Estimated by a model fitted to DFT

[ML-predicted HSE06] θ-aluminum oxide, interstitial As diffusion, q=+1: migration barrier = 0.43 eV
[ML-predicted r2SCAN] WSe2 in P63/mmc, Au migration by the interstitial mechanism, bulk 2H, charge -1: migration barrier = 1.26 eV
[ML-estimated HSE06] bixbyite yttria, S–vacancy pair moving on the O sublattice, q=0: migration barrier = 2.98 eV
[ML-predicted r2SCAN] garnet YAG, interstitial Zr diffusion, q=+4: migration barrier = 1.63 eV
[surrogate r2SCAN] 4H-silicon carbide, Ca–vacancy pair moving on the C sublattice, q=0: migration barrier = 4.86 eV
[ML-predicted HSE06] β-gallium(III) oxide, As–vacancy pair moving on the O sublattice, q=+1: migration barrier = 2.72 eV
[ML-r2SCAN] cuprite copper(I) oxide, interstitial B diffusion, q=+3: migration barrier = 0.9 eV
[surrogate r2SCAN] rutile titanium dioxide, interstitial Sb diffusion, q=+3: migration barrier = 1.5 eV